Output of a DFT surrogate for known or invented materials.

formula, symmetry, method, ε∞ (r2SCAN)
CdAuAgSiS4, "Pc, No. 7", ML-r²SCAN, 6.08
KGaGeSe4, I-4, ML-r²SCAN, 5.27